Estimates, from a fitted model

Columns: ML-estimated thermal conductivity [W/(cm K)]; ML-estimated Debye temperature [kelvins]
Ba8Al3Si2P11 0.0130, 280
Sr2YBiO6 0.0249, 410
PbCr0.4W0.6O4 0.0123, 230
Sn3Ge4Pd 0.213, 250
Eu3Ga2As4 (Pnnm) 0.0206, 240
Zn5SO4 0.111, 390
Zn0.45Be0.55Se 0.089, 340
SiAgGe3F11 0.0085, 210
SrWS2O8 0.0176, 310
MgSi0.97Ge0.03N2Yb0.02O0.03 0.171, 860
Si3PdP4 0.090, 490
MgTiS3 0.0189, 390
SnSe0.99Te0.01 (R3m) 0.0107, 200
Na3Si3AsS10 0.0117, 260
ZnGeSb2 0.074, 260
Er2H16W3Se20 0.0131, 160
As0.083Hf0.747GeTe4 0.0082, 170
Hf0.75Zr0.25C0.982 0.329, 590
La4Si3O12 0.0315, 450
Zr3Mn3Sb4 0.0478, 290
CsAgTe 0.0075, 140
RbTa3O8 0.0254, 330
Ba5MnS6 0.0128, 230
Rb3WCl7 0.0088, 150